Task: estimate the ML-DFT-r2SCAN result for the (10-10) surface of hexagonal SrMg6Ag4 intermetallic [No. 187].
Answer: surface energy γ 0.8 J/m²

Task: estimate the ML-DFT-r2SCAN result for the (123) surface of Tm3Ir3Ga8 [Immm].
Answer: surface energy γ 1.4 J/m²